formula & symmetry & case & theory & surface energy γ [J/m²] \\
\hline
Mn5Zn & Cmmm, No. 65 & (021) slab & ML-r2SCAN meta-GGA & 1.7 \\